ML-r2SCAN shifted to the HSE06 gap predicts that Cs3GdV2O8 in P-3m1 has a refractive index at 589 nm (E ⊥ c) of 1.88.

ML-r2SCAN+rVV10 shifted to the HSE06 gap predicts that PbCaNa2Cl6 in No. 146 has a refractive index at 589 nm (E ⊥ c) of 1.81.

ML-r2SCAN shifted to the HSE06 gap + spin-orbit coupling predicts that Bi3Ca3La in No. 148 has a refractive index at 589 nm (E ⊥ c) of 3.81.

ML-r2SCAN shifted to the HSE06 gap gives TaRuP3O12 in No. 161 a refractive index at 589 nm (E ⊥ c) of 2.01.

ML-r2SCAN shifted to the HSE06 gap predicts that Co15Zn8YS32 in No. 166 has a refractive index at 589 nm (E ⊥ c) of 3.80.

ML-r2SCAN shifted to the HSE06 gap predicts that MgSr2BaSi2O8 in No. 164 has a refractive index at 589 nm (E ⊥ c) of 1.76.

ML-r2SCAN+rVV10 shifted to the HSE06 gap predicts that Ba3P2 in I-42d has a refractive index at 589 nm (E ⊥ c) of 3.54.

ML-r2SCAN shifted to the HSE06 gap + spin-orbit coupling predicts that Li2GeCdCl6 in R3 has a refractive index at 589 nm (E ⊥ c) of 2.00.

ML-r2SCAN shifted to the HSE06 gap gives BiLaO3 in No. 161 a refractive index at 589 nm (E ⊥ c) of 2.27.

ML-r2SCAN shifted to the HSE06 gap gives NbLa3O4Cl6 in No. 176 a refractive index at 589 nm (E ⊥ c) of 2.03.

ML-r2SCAN+rVV10 shifted to the HSE06 gap gives SrKAs in No. 129 a refractive index at 589 nm (E ⊥ c) of 2.87.

ML-r2SCAN+U shifted to the HSE06 gap gives MoTiBa2O6 in No. 166 a refractive index at 589 nm (E ⊥ c) of 2.41.

ML-r2SCAN+U shifted to the HSE06 gap gives Au3Cd2TiGdO10 in No. 95 a refractive index at 589 nm (E ⊥ c) of 2.42.

ML-r2SCAN shifted to the HSE06 gap gives WInLaO6 in No. 163 a refractive index at 589 nm (E ⊥ c) of 2.18.

ML-r2SCAN+U shifted to the HSE06 gap predicts that GeInO4 in No. 82 has a refractive index at 589 nm (E ⊥ c) of 1.69.

ML-r2SCAN shifted to the HSE06 gap gives SnAg2Li2S4 in No. 121 a refractive index at 589 nm (E ⊥ c) of 2.54.

ML-r2SCAN shifted to the HSE06 gap + spin-orbit coupling gives SnTlLiO4 in No. 107 a refractive index at 589 nm (E ⊥ c) of 2.22.

ML-r2SCAN shifted to the HSE06 gap gives SrMg(SO4)2 in R-3 a refractive index at 589 nm (E ⊥ c) of 1.65.

ML-r2SCAN shifted to the HSE06 gap + spin-orbit coupling gives RbKI2 in No. 166 a refractive index at 589 nm (E ⊥ c) of 1.75.

ML-r2SCAN+rVV10 shifted to the HSE06 gap predicts that CeRbSeS in No. 160 has a refractive index at 589 nm (E ⊥ c) of 2.15.

ML-r2SCAN shifted to the HSE06 gap + spin-orbit coupling gives ZnCd2MgS4 in No. 82 a refractive index at 589 nm (E ⊥ c) of 2.35.

ML-r2SCAN shifted to the HSE06 gap predicts that V2AgAsS8 in No. 164 has a refractive index at 589 nm (E ⊥ c) of 3.44.

ML-r2SCAN shifted to the HSE06 gap predicts that In2Nd2SrO7 in No. 155 has a refractive index at 589 nm (E ⊥ c) of 2.01.

ML-r2SCAN+rVV10 shifted to the HSE06 gap gives RbPaCl6 in R-3m a refractive index at 589 nm (E ⊥ c) of 1.80.